crystal	symmetry	method	remark	result
amorphous Ga0.77Y0.19P0.04Ox	-	ML-r²SCAN with HSE06's shift	a learned potential made the glass; this method failed a lab check	estimated optical band gap Eg from the Tauc plot 3.95 eV
CrCo63	Fm-3m, #225	ML-r²SCAN	-	shear modulus G 95 GPa